# Values estimated by a neural network for known or invented materials (not simulated directly)

Task: estimate the ML-r2SCAN+rVV10 result for HgH₁₄C₁₈N₆Cl₂ (P2₁) (remark: without LO-TO splitting).
Answer: highest optical phonon frequency at Γ 3356 cm^-1

Q: What does ML-r²SCAN give for NaSi (P2₁/c) (remark: without LO-TO splitting)?
A: The highest optical phonon frequency at Γ is 467 cm^-1.